ML-r²SCAN+rVV10 predicts that Pt5B(10-1) in P21/c has a workfunction of 5.56 eV.
ML-r2SCAN gives Li10As5Pd4Pt6(211) in I4/mcm a workfunction of 3.80 eV.